The ML-estimated bandgap of LiMnO6Te2, for what it's worth, is 2.97 eV.

The ML-estimated fusion temperature of WCl3 (P63/m), for what it's worth, is 664 K.

The ML-estimated bandgap of Sc2Te0.6S2.4, for what it's worth, is 1.64 eV.

The ML-estimated lattice thermal conductivity of ORuS, for what it's worth, is 22 W/(m K).

The ML-estimated bandgap of P4/nmm AsCdRb, for what it's worth, is 0.41 eV.

The ML-estimated Debye temperature Θ_D of MnNiS4Tm, for what it's worth, is 423 K.

The ML-estimated bandgap of Fe0.2Mn1.8O, for what it's worth, is 1.55 eV.

The ML-estimated Young's modulus E of Li6.5Ge0.1Sn1.9, for what it's worth, is 44.3 GPa.

The ML-estimated Debye temperature Θ_D of Bi4La9Nb3O27, for what it's worth, is 377 K.

The ML-estimated mean atomic volume of ErC2Ir3, for what it's worth, is 13.0 Å³.

The ML-estimated room-temperature thermal conductivity of CaH4O6Te, for what it's worth, is 1.38 W/(m K).

The ML-estimated bandgap of As6Ge5O25, for what it's worth, is 5.26 eV.